Estimates for ideal, clean interfaces

| Formula | Method | Work of separation [J/m²] |
|---|---|---|
| Pbcn Mo$_{2}$C (101) on P6$_{3}$/mmc Ti (10$\bar{1}$0) | ML-r2SCAN+rVV10 | 5.3 |